{"formula": "Sb26Ag13Te61 glass", "xc": "ML-r2SCAN with HSE06's shift", "remark": "a learned potential made the glass; this method failed a lab check", "predicted optical band gap Eg from the Tauc plot [eV]": 0.5}